Zn$_{2}$HfVO$_{6}$ [P1, no. 1] / ML-r2SCAN+U / C66 90 GPa
Ca2MnAl4Ge2 [I4/mmm] / ML-DFT (r2SCAN) / C66 51 GPa
Pd$_{8}$Rh$_{2}$Ba [C2/m, no. 12] / ML-DFT (r2SCAN) / C66 55 GPa
Ca$_{8}$Nb [I4/mmm, no. 139] / ML-DFT (r2SCAN) / C66 8 GPa
MnZnGa$_{10}$Ir$_{6}$Rh$_{6}$ [Pmmn, no. 59] / ML-DFT (r2SCAN) / C66 86 GPa
InGd3O6 [C2] / ML-DFT (r2SCAN) / C66 58 GPa
Sc4BiSb2Se [P2/m] / ML-DFT (r2SCAN) / C66 45 GPa
ZrNi$_{6}$In [P4/mmm, no. 123] / ML-DFT (r2SCAN) / C66 106 GPa